Machine-learning estimates, not calculations

ML-estimated DFT-HSE06 run on α-quartz SiO2 (No. 154), As–vacancy defect pair (AsO–VSi) (remark: shallow levels aren't counted) finished: charge-state transition level (+/2+) referenced to the VBM = 1.72 eV
ML-estimated DFT-HSE06 run on monoclinic ZrO2 (No. 14), Nb–Zn defect pair (NbZr–ZnZr) (remark: shallow levels aren't counted) finished: charge-state transition level (0/+) referenced to the VBM = 0.99 eV
estimated DFT-HSE06 run on alpha-Al2O3 (No. 167), Si–N defect pair (Si(Al)–N(i)) (remark: shallow levels aren't counted) finished: charge-state transition level (+/2+) referenced to the VBM = 2.33 eV
ML-estimated DFT-HSE06 run on zinc-blende GaAs (F-43m), Hf on Ga's site next to Nb on Ga's site (remark: shallow levels aren't counted) finished: charge-state transition level (2+/3+) referenced to the VBM = 0.1 eV
surrogate DFT-HSE06 run on wurtzite GaN (P63mc), Br on N's site next to Re on Ga's site (remark: shallow levels aren't counted) finished: charge-state transition level (-/0) referenced to the VBM = 3.2 eV
ML-predicted DFT-HSE06 run on monoclinic HfO2 (No. 14), Be–Cu defect pair (Be(Hf)–Cu(i)) (remark: shallow levels aren't counted) finished: charge-state transition level (+/2+) referenced to the VBM = 0.55 eV
ML-estimated DFT-HSE06 run on beta-Si3N4, Ga–Ti defect pair (GaSi–TiSi) (remark: shallow levels aren't counted) finished: charge-state transition level (-/0) referenced to the VBM = 0.55 eV
ML-DFT-HSE06 run on ordered Hf0.5Zr0.5O2 (No. 7), B–Ti defect pair (BZr–TiHf), atomically ordered alloy (remark: shallow levels aren't counted) finished: charge-state transition level (0/+) referenced to the VBM = 0.84 eV